Estimates for ideal, clean interfaces

Task: estimate the surrogate r2SCAN+rVV10 result for the W(110)–cubic perovskite-type KTaO3(110) interface (remark: this method failed a lab check: a work of adhesion's change between two substrates).
Answer: work of separation 1.6 J/m²

Q: What does surrogate r2SCAN+rVV10 give for P42/mnm MoO2(100) on Pnma SnSe(100) (remark: this method failed a lab check: work of separation)?
A: The work of separation is 0.4 J/m².

Q: What does surrogate r2SCAN+rVV10 give for LuS(100) on Nb(100)?
A: The work of separation is 2.2 J/m².

Q: What does surrogate r2SCAN+rVV10 give for HfSiS(001) on Sm(0001)?
A: The work of separation is 1.9 J/m².

Q: What does surrogate r2SCAN+rVV10 give for hexagonal NbN(10-10) on TaB(010)?
A: The work of separation is 4.1 J/m².

Task: estimate the surrogate r2SCAN+rVV10 result for Pnma SrRuO3(010) on Fd-3m ZrW2(110).
Answer: work of separation 4.8 J/m²

Task: estimate the surrogate r2SCAN+rVV10 result for LaRu2(111) on BiOCl(001) (remark: this method failed a lab check: work of separation).
Answer: work of separation 0.9 J/m²

Q: What does surrogate r2SCAN+rVV10 give for the Ba(110)–Al2O3(01−12) (corundum type) interface (remark: this method failed a lab check: a work of adhesion's change between two substrates)?
A: The work of separation is 0.9 J/m².

Q: What does surrogate r2SCAN+rVV10 give for Sm(0001) on ScPt3(111)?
A: The work of separation is 3.6 J/m².

Q: What does surrogate r2SCAN+rVV10 give for LaCuO3(01-12) on CsPbCl3(100) (remark: this method failed a lab check: work of separation)?
A: The work of separation is 1.1 J/m².

Q: What does surrogate r2SCAN+rVV10 give for FeNi3(100) on Mo2B(001)?
A: The work of separation is 6 J/m².

Task: estimate the surrogate r2SCAN+rVV10 result for P-6m2 TaN(11-20) on P-62m Pt2Ge(10-10).
Answer: work of separation 3.5 J/m²

Q: What does surrogate r2SCAN+rVV10 give for IrO2(100) on V5Si3(110)?
A: The work of separation is 5.6 J/m².

Task: estimate the surrogate r2SCAN+rVV10 result for Pb(100) on Ta5B6(010).
Answer: work of separation 2 J/m²

Q: What does surrogate r2SCAN+rVV10 give for K2Te(110) on AlP(110)?
A: The work of separation is 0.6 J/m².

Q: What does surrogate r2SCAN+rVV10 give for ZnSnAs2(110) on Cu2SiS3(010)?
A: The work of separation is 0.5 J/m².

Q: What does surrogate r2SCAN+rVV10 give for the Bi(0001)–Nb-terminated 211 MAX-type Nb2AlC(0001) interface (remark: this method has passed no lab check, and failed one on pairs that react)?
A: The work of separation is 2.1 J/m².

Q: What does surrogate r2SCAN+rVV10 give for Ag(100) on Ni3P(110)?
A: The work of separation is 2.1 J/m².

Task: estimate the surrogate r2SCAN+rVV10 result for P63/mmc NiAs(10-10) on Pnnm FeAs2(001) (remark: this method failed a lab check: work of separation).
Answer: work of separation 1.7 J/m²

Q: What does surrogate r2SCAN+rVV10 give for CaS(100) on UO3(100)?
A: The work of separation is 0.6 J/m².

Q: What does surrogate r2SCAN+rVV10 give for Th(100) on Ge(100) (remark: this method failed a lab check: work of separation)?
A: The work of separation is 2.7 J/m².

Q: What does surrogate r2SCAN+rVV10 give for CuAl2(110) on BaSnO3(100) (remark: this method failed a lab check: work of separation)?
A: The work of separation is 2.4 J/m².

Task: estimate the surrogate r2SCAN+rVV10 result for NiMnSb(110) on ferroelectric orthorhombic ZrO2(110) (remark: this method failed a lab check: work of separation).
Answer: work of separation 1.6 J/m²

Task: estimate the surrogate r2SCAN+rVV10 result for Ti3InN(111) on La2O2Se(0001) (remark: this method failed a lab check: work of separation).
Answer: work of separation 1.7 J/m²

Task: estimate the surrogate r2SCAN+rVV10 result for P-3m1 Ge2As2Te5(0001) on F-43m BeS(110).
Answer: work of separation 0.3 J/m²

Task: estimate the surrogate r2SCAN+rVV10 result for the CuPd(110)–N-terminated ε-Fe2N-type Ta2N(0001) interface (remark: this method has passed no lab check, and failed one on pairs that react).
Answer: work of separation 2.2 J/m²

Task: estimate the surrogate r2SCAN+rVV10 result for Ta(110) on SiO2(101) (P4_12_12) (remark: this method failed a lab check: work of separation).
Answer: work of separation 2.7 J/m²

Task: estimate the surrogate r2SCAN+rVV10 result for P63/mmc AlTi4N3(0001) on I4/mmm NbGa3(112).
Answer: work of separation 4 J/m²

Q: What does surrogate r2SCAN+rVV10 give for Cu(111) on La2O3(0001) (A-type sesquioxide structure) (remark: this method failed a lab check: a work of adhesion's change between two substrates)?
A: The work of separation is 0.9 J/m².

Task: estimate the surrogate r2SCAN+rVV10 result for Fm-3m Pd(100) on F-43m GaAs(100) (remark: this method failed a lab check: work of separation).
Answer: work of separation 3.4 J/m²

Task: estimate the surrogate r2SCAN+rVV10 result for CuMnAs(100) on hexagonal BN(0001) (remark: this method failed a lab check: work of separation).
Answer: work of separation 0.4 J/m²

Q: What does surrogate r2SCAN+rVV10 give for ZnSnAs2(100) on BaHfN2(001)?
A: The work of separation is 1.1 J/m².